* orthorhombic NaAlF4 (010)/cubic ZrW2 (111) interface: ML-r2SCAN+rVV10 (remark: this method failed a lab check) work of separation W_sep 0.89 J m-2
* tetragonal B2 Ga1 Mo2 Ru5 in P4/mbm: ML-r2SCAN meta-GGA unscreened plasma frequency 3.22 eV
* PbSc4S7 in Cm, (001) surface: ML-r2SCAN+rVV10 surface energy σ 0.60 J m-2
* cubic dysprosia, oxygen monovacancy (V_O): ML-DD-RSH-CAM (remark: further charges may be stable; 4f levels left out) donor level (+1/0) above Ev 5.15 eV
* monoclinic Li3 Mo1 O4 in P2_1: ML-r2SCAN meta-GGA hole effective mass 10.0 m_0
* monoclinic Cr7 Se46 Sn21 Tb3 in Cm: ML-r2SCAN+rVV10 unscreened plasma frequency 0.71 eV
* F-43m InSb(110) on Fm-3m BaTe(100): ML-r2SCAN+rVV10 with HSE06 band edges VBM of InSb relative to BaTe 0.93 eV
* tetragonal Ge2 Yb3 in P4/mbm, (221) face: ML-DFT (PBEsol) WF 3.40 eV
* tetragonal Al2 O6 W1 in P4_2/mnm, for T = 300 K: ML-r2SCAN meta-GGA κ_lat without phonon-isotope scattering 13.9 W/m·K
* monoclinic As2 Hf2 O9 in C2/m: ML-r2SCAN meta-GGA (remark: without LO-TO splitting) highest Γ-point phonon frequency 1005 1/cm
* orthorhombic In1 O5 Sc1 Sr2 in Ima2, neutral oxygen monovacancy (V_O), O-rich chemical potentials: ML-r2SCAN meta-GGA E_f 3.93 eV
* triclinic Ba1 Ho1 O6 Sc1 Zr1 in P-1: ML-DFT-LDA modulus of rigidity 85 GPa
* monoclinic Cu2 Ge1 Mg1 Se3 Te1 in Cm, substitutional scandium impurity at the magnesium site (Sc_Mg): ML-HSE06 hybrid DFT (remark: further charges may be stable) donor level (+1/0) above Ev 1.05 eV
* orthorhombic barium digermanate (BaGe2O5) in Pnma: ML-r2SCAN meta-GGA orientation-averaged linear expansion coefficient α(300 K) 10.2 ×10⁻⁶ K⁻¹
* InAs with an amorphous Hf0.6La0.4O1.8 overlayer: ML-r2SCAN with hybrid band edges (remark: a learned potential made the glass; this method failed a lab check) conduction band offset (Hf0.6La0.4O1.8 relative to InAs) 3.43 eV
* amorphous Al-Mg-B-O (cation ratio Al:Mg:B = 51:33:16): ML-r2SCAN with HSE06's shift (remark: a learned potential made the glass; this method failed a lab check) estimated optical gap E_opt from Tauc extrapolation 5.38 eV
* Mg2TiNbO5N in Pbca: ML-r2SCAN meta-GGA heat of formation -2.79 eV/atom
* amorphous Ti68Pb32 oxide: ML-r2SCAN+rVV10 (remark: a learned potential made the glass) volumetric mass density 5.68 g/cm³
* amorphous Ti-Al-Si-O (cation ratio Ti:Al:Si = 48:47:5): ML-HSE06 hybrid DFT (remark: a learned potential made the glass) estimated bandgap with tail states 4.17 eV
* tetragonal Ag8 Al4 Na1 in I4/mmm: ML-r2SCAN meta-GGA unscreened plasma frequency 5.31 eV
* amorphous (Nb0.96Ta0.04)2O5: ML-r2SCAN+rVV10 (remark: a learned potential made the glass) Young's modulus (Y) 65 GPa
* hexagonal As1 Ir3 Ni4 Rh3 Sb1 in P6_3/mmc: ML-r2SCAN meta-GGA estimated band-gap energy 0.00 eV
* tetragonal Ce7 Ni2 O16 in P4/ncc: ML-r2SCAN+U heat of formation -3.32 eV/atom
* tetragonal Ba1 La1 O4 Rh1 in I4mm, (105) face: an ML model of the study of adsorption in HSE06 (starting from r2SCAN's structures) ΔE_ads(CO) at the HSE06 level -2.37 eV